Surrogate-model predictions

ML-estimated HSE06 gives interstitial Cl beside Zn on the In site in c-In2O3 a pair binding energy at total charge +1 of 0.62 eV.

surrogate HSE06 gives a nearest-neighbor pair of Ti substituting for W and a Hf atom occupying a W site in bulk 2H-WS2 a binding energy (positive if they attract) (between neutral defects) of 0.1 eV.

surrogate HSE06 gives the first-neighbour pair formed by the Co interstitial and substitutional B on the Zr site in Hf0.5Zr0.5O2 in hafnia's polar orthorhombic form, with Hf and Zr in alternate (001) planes a binding energy (positive if they attract) (B_Zr(-1) + Co_i(-1) → B_Zr–Co_i(-2)) of 1.44 eV.

ML-predicted HSE06 gives boron on the zinc site paired with interstitial beryllium in wurtzite ZnO a binding energy with the Fermi level at the conduction band's bottom of 0.2 eV.

ML-HSE06 predicts that Ti on the Zr sublattice next to Ti on the Zr sublattice in monoclinic ZrO2 has a binding energy for E_F pinned at mid-gap of 0.11 eV.

surrogate HSE06 predicts that a nearest-neighbor pair of a Cr_i interstitial and interstitial C in rutile SnO2 has a binding energy in the neutral charge state of 1.77 eV.

ML-HSE06 predicts that a Ga atom at an interstitial site paired with interstitial Na in ZB GaAs has a charge-neutral pair binding energy of 0.21 eV.

surrogate HSE06 predicts that an extra, interstitial manganese atom beside a hydrogen atom at an interstitial site in cubic BN has a pair binding energy for a Fermi level at the valence band's top of -1.22 eV.

ML-estimated HSE06 gives a single Ge atom replacing Si next to the La_Si substitutional defect in diamond cubic Si (space group Fd-3m) an energy released by the reaction Ge_Si(0) + La_Si(-1) → Ge_Si–La_Si(-1) of 0.06 eV.

ML-estimated HSE06 predicts that P on O's site next to Zr on Ge's site in alpha-quartz GeO2 (space group P3121) has a pair binding energy at total charge +1 of 0.25 eV.

ML-HSE06 predicts that one Cl atom in an interstitial position paired with the O interstitial at nearest-neighbour distance in 4H-SiC has a neutral complex dissociation energy of 1.21 eV.

ML-predicted HSE06 predicts that a complex of Br at a N site and Y substituting for Ga in wurtzite GaN has an energy released by the reaction Br_N(0) + Y_Ga(0) → Br_N–Y_Ga(0) of 0.09 eV.

surrogate HSE06 predicts that As on Cu's site next to Cl on O's site in Cu2O (space group Pn-3m) has a binding energy (positive if they attract) (As_Cu(0) + Cl_O(-1) → As_Cu–Cl_O(-1)) of 0.54 eV.

estimated HSE06 predicts that Ga on P's site next to interstitial H in zinc-blende InP has a Fermi-level-dependent binding energy at the valence band's top of 0.18 eV.

ML-estimated HSE06 gives a single Be atom replacing Al directly beside substitutional C on the O site in α-Al2O3 (space group R-3c) a binding energy for E_F pinned at the conduction band's bottom of -0.69 eV.

ML-HSE06 predicts that a complex of Ti on the Ga sublattice and a vacant Sb site at nearest-neighbour separation in GaSb-I has a reaction energy gain for Ti_Ga(+1) + v_Sb(+1) → Ti_Ga–v_Sb(+2) of 0.16 eV.

ML-predicted HSE06 gives a nearest-neighbor pair of a Zn_i interstitial and zinc replacing a gallium atom in InGaZnO4 (space group P2/m) (an ordered alloy) a binding energy (positive if they attract) (Zn_Ga(-1) + Zn_i(+2) → Zn_Ga–Zn_i(+1)) of 1.44 eV.

ML-HSE06 gives Re on Al's site next to Zn on Al's site in w-AlN a fixed-charge binding energy for Re_Al(+1) + Zn_Al(-1) → Re_Al–Zn_Al(0) of 0.67 eV.

ML-predicted HSE06 gives substitutional B on the Si site as a nearest neighbour of C substituting for Si in β-Si3N4 a binding energy (positive if they attract) (B_Si(-1) + C_Si(-2) → B_Si–C_Si(-3)) of -0.6 eV.

ML-predicted HSE06 gives one Co atom in an interstitial position adjacent to Cl at a site normally held by S in zinc-blende ZnS a binding energy (positive if they attract) (Cl_S(+1) + Co_i(-1) → Cl_S–Co_i(0)) of 0.75 eV.

ML-estimated HSE06 predicts that substitutional gallium on the zinc sublattice next to a manganese atom at an interstitial site in zinc-blende ZnTe has a binding energy for all-neutral constituents of 0.74 eV.

estimated HSE06 predicts that the O_i defect paired with a single Fe atom replacing Hf at nearest-neighbour distance in polar orthorhombic HfO2 has a binding energy (positive if they attract) (Fermi level at the conduction band's bottom) of -0.09 eV.

ML-predicted HSE06 gives Y substituting for Si beside Al replacing a Si atom in alpha-quartz SiO2 (space group P3221) a fixed-charge binding energy (q = +2) of 1.41 eV.

surrogate HSE06 gives a complex of magnesium at a carbon site and a potassium interstitial in diamond (C) an equilibrium binding energy at the valence band's top of 1.08 eV.

estimated HSE06 predicts that Be on Si's site next to Se on Si's site in zinc-blende SiGe (space group F-43m) (an ordered alloy) has a Fermi-level-dependent binding energy at the conduction band's bottom of 0.34 eV.

estimated HSE06 predicts that substitutional Ge on the Sn site and a single In atom replacing Sn on neighbouring sites in romarchite (SnO) has a E_B (neutral) of 0.09 eV.

surrogate HSE06 gives a Fe atom at an interstitial site beside substitutional Se on the O sublattice in β-Ga2O3 (space group C2/m) a pair binding energy (Se_O(0) + Fe_i(+2) → Se_O–Fe_i(+2)) of 0.17 eV.

estimated HSE06 predicts that interstitial Fe and Cl on the Se sublattice side by side in 2H-WSe2 (space group P63/mmc) has a binding energy (positive if they attract) (Cl_Se(+1) + Fe_i(+1) → Cl_Se–Fe_i(+2)) of -0.36 eV.

ML-predicted HSE06 gives a S atom occupying an O site beside C replacing an O atom in bixbyite Sc2O3 a stabilization energy of the pair in C_O(+1) + S_O(0) → C_O–S_O(+1) of 1.47 eV.

estimated HSE06 gives a complex of the Zr-on-B substitution and an extra C atom between lattice sites at nearest-neighbour separation in zinc-blende BAs a neutral-state association energy of 0.53 eV.

ML-predicted HSE predicts that a defect pair of Y on the La site and a vanadium interstitial defect in A-type lanthanum sesquioxide has a binding energy of the complex (positive = bound) for Y_{La}′ + vanadiumᵢ′ ⇌ (Y_{La}–vanadiumᵢ)′′ of 0.36 eV.

ML-estimated HSE06 predicts that the Be_Ga-F_P complex in zinc-blende GaP (space group F-43m) has a binding energy of the neutral pair of 2.05 eV.